Calculated results with some random noise added

rhombohedral LaAlO3, Hf_Al substitution beside hafnium at an aluminum site / approximate HSE06 (remark: the host may rearrange around Hf_Al–Hf_Al(0)) / stabilization energy of the pair in Hf_Al(+1) + Hf_Al(+1) + 2 e⁻ → Hf_Al–Hf_Al(0) 0.76 eV
zinc-blende GaP (F-43m), N substituting for P immediately neighbouring N at a site normally held by P / approximate HSE06 / binding energy associated with N_P(0) + N_P(0) → N_P–N_P(0) -0.41 eV
4H-SiC, missing C atom complexed with vanadium on the Si site / approximate hybrid DFT (HSE06) / pairing energy (vanadium_Si⁰ + v_C²⁺ -> (vanadium_Si-v_C)²⁺, energy cost of separating the pair) 0.72 eV
monoclinic HfO2, H atom at an interstitial site beside Sc on the Hf site / approximate HSE06 / binding energy (positive if they attract) (between neutral defects) 5.21 eV